Wherever a method is named below, the value is a machine-learned estimate of what it would give, not a calculation or measurement. Some random noise has been added.

For a system consisting of a pair made of a magnesium dopant on a molybdenum site and a fluorine dopant on a sulfur site (MgMo–FS) in molybdenite (MoS2) (P6_3/mmc), the estimated HSE06 binding energy (positive if they attract) (between neutral defects) is about 1.7 eV.
With exchange and correlation described by estimated r2SCAN, the energy of segregation (dopant at the optimal interface site minus dopant in the semiconductor) for one Al atom in an interstitial position in the interfacial region of WGe₂ (MoSi2 type)/Si(111) (remark: an idealized interface) is -2.14 eV.
The estimated HSE06 functional places the stepwise interstitial binding energy for diamond-cubic Ge (Fd-3m) containing interstitial Pd attached to a single Te3V defect (remark: all defects neutral) at about 1.7 eV.
In this work, the binding energy (neutral pair from neutral constituents, isolated defects minus complex) for Zr at an interstitial site adjacent to Cl incorporated on the As sublattice in B3 AlAs at the estimated HSE06 level is 0.3 eV.
